Surrogate-model predictions

| formula | symmetry | case | functional | binding energy of the +7 complex [eV] |
|---|---|---|---|---|
| monoclinic HfO2 | P21/c | Zr substituting for Hf with the P-on-O substitution as its nearest neighbour | ML-HSE06 | 0.04 |